Surrogate-model predictions

4H-SiC, Zrᵢ migration, +1 charge state by ML-estimated r²SCAN => migration barrier 2.33 eV
tetragonal ZrO₂, Coᵢ migration, +2 charge state by estimated r²SCAN => migration barrier 2.25 eV
rutile TiO₂, Asᵢ migration, +3 charge state by ML-r²SCAN => migration barrier 1.41 eV
monoclinic HfO₂, interstitial vanadium diffusion, +2 charge state by ML-estimated r²SCAN => migration barrier 2.99 eV
In2O3 in Ia-3, Fe migration by the interstitial mechanism, bixbyite, charge +4 by ML-estimated r²SCAN => migration barrier 1.26 eV
tetragonal SnO, Geᵢ migration, +2 charge state by ML-HSE => migration barrier 1.01 eV
hcp Ti, titanium-vacancy-assisted migration of titanium-site boron by ML-r²SCAN => migration barrier 1.17 eV
zinc-blende ZnTe, tellurium-vacancy-assisted migration of tellurium-site fluorine, +1 charge state by ML-predicted r²SCAN => migration barrier 1.93 eV
tetragonal SrTiO₃, Alᵢ migration, +3 charge state by surrogate r²SCAN => migration barrier 0.82 eV
InP in F-43m, vanadium migration by the interstitial mechanism, zinc-blende, charge +2 by estimated HSE => migration barrier 1.43 eV
ZnSe in F-43m, Be migration by the interstitial mechanism, zinc-blende, charge 0 by ML-estimated r²SCAN => migration barrier 0.79 eV
garnet Y₃Al₅O₁₂, Hfᵢ migration, neutral by ML-HSE => migration barrier 1.01 eV